Calculated results with some random noise added

2H-MoS2 (P63/mmc), one F atom in place of a host S atom with Ti occupying one Mo site as its nearest neighbour; approximate HSE06; thermodynamic 0/-1 level above the valence band -0.17 eV
orthorhombic Si2N2O, complex of F substituting for O and a missing O atom; approximate HSE06; +3/+1 ionization level above the VBM 1.45 eV
β-Ga2O3 (C2/m), Be occupying one Ga site directly beside substitutional Zn on the Ga site; approximate HSE06 (remark: the host may rearrange around Be_Ga–Zn_Ga(+1)); thermodynamic +1/0 level above the valence band 0.22 eV
4H-SiC, V_Si vacancy beside an Al_Si substitution; approximate HSE06 (remark: Al_Si–v_Si(-4) may not be converged; Al_Si–v_Si can rearrange into a lower defect); transition level above valence band (-3/-4) 3.51 eV
bulk hexagonal BN, O on the N sublattice in the first coordination shell of C at a site normally held by B; approximate HSE06; (-1/-2) level measured from the valence band maximum 5.34 eV
m-HfO2, nearest-neighbour pair of a single N atom replacing O and one Lu atom in place of a host Hf atom; approximate HSE06 (remark: the host may rearrange around Lu_Hf–N_O(+1)); transition level above valence band (+1/-2) 2.36 eV
2H-AlN, Ca on Al's site next to Hf on Al's site; approximate HSE06; transition level above valence band (0/-1) 5.61 eV
2H-WS2, Re on W's site next to a vacancy of S; approximate HSE06; 0/-1 ionization level above the VBM 1.08 eV
diamond cubic Si, C_Si substitution next to S at a Si site; approximate HSE06; +1/0 level relative to the VBM 1.1 eV
diamond, Be-on-C substitution adjacent to the Mg-on-C substitution; approximate HSE06; -1/-2 thermodynamic level (from VBM) 3.14 eV
quartz-type GeO2, magnesium on the germanium site; approximate HSE06 (remark: the host may rearrange around Mg_Ge(0); the host may rearrange around Mg_Ge(+1)); +1/0 charge-state transition energy above the VBM 0.87 eV
bixbyite Sc2O3, F on O's site next to Zr on Sc's site; approximate HSE06; transition level above valence band (+1/0) 4.99 eV
hexagonal La2O3, Sr at a site normally held by La with the Zr-on-La substitution as its nearest neighbour; approximate HSE06 (remark: the host may rearrange around Sr_La–Zr_La(-1)); transition level above valence band (0/-1) 4.51 eV
zinc-blende CdTe, complex of Ga substituting for Cd and a vacancy on the Te sublattice at nearest-neighbour separation; approximate HSE06; +3/+1 ionization level above the VBM 0.24 eV
α-Al2O3, O vacancy paired with Hf at a site normally held by Al at nearest-neighbour distance; approximate HSE06; +2/+1 ionization level above the VBM 3.36 eV
monoclinic ZrO2, Ge on Zr's site next to interstitial F; approximate HSE06 (remark: Ge_Zr–F_i can rearrange into a lower defect); energy of the 0/-1 transition above the valence band top 1.74 eV
InGaZnO4 (P2/m), Hf_In-W_In complex, an ordered alloy; approximate HSE06 (remark: Hf_In–W_In(+4) may not be converged); energy of the +4/+3 transition above the valence band top 1.31 eV
HfZrO4 (Pc), Ta_Hf-V_Zr complex, an ordered alloy; approximate HSE06 (remark: the host may rearrange around Ta_Hf–v_Zr(0); Ta_Hf–v_Zr can rearrange into a lower defect); ε(0/-1) referenced to the valence band edge 1.57 eV
wurtzite GaN (P63mc), Li on Ga's site next to Mg on Ga's site; approximate HSE06 (remark: the host may rearrange around Li_Ga–Mg_Ga(+1); the host may rearrange around Li_Ga–Mg_Ga(0)); transition level above valence band (+1/0) 0.42 eV
rutile TiO2 (P42/mnm), vacancy of O next to a vacancy of Ti; approximate HSE06 (remark: sensitive to the host's soft mode; the host may rearrange around v_O–v_Ti(+2); a lower state of v_O–v_Ti(+2) may be missing; the host may rearrange around v_O–v_Ti(+1)); transition level above valence band (+2/+1) -0.4 eV
zircon-type HfSiO4, H at an interstitial site directly beside N occupying one O site; approximate HSE06 (remark: N_O–H_i(-2) is lower with its parts further apart); ε(0/-2) above the valence band maximum 6.18 eV
ZrSiO4 (I41/amd), substitutional Al on the Si sublattice paired with Y substituting for Zr; approximate HSE06 (remark: the host may rearrange around Al_Si–Y_Zr(+1)); thermodynamic +1/0 level above the valence band 0.44 eV
cubic AlAs, V_Al-H_i complex; approximate HSE06 (remark: v_Al–H_i can rearrange into a lower defect); transition level above valence band (+1/0) -0.68 eV
alpha-quartz SiO2 (P3221), nearest-neighbor pair of a lithium interstitial and a carbon atom occupying a silicon site; approximate HSE06 (remark: C_Si–Li_i can rearrange into a lower defect); thermodynamic 0/-1 level above the valence band 5.56 eV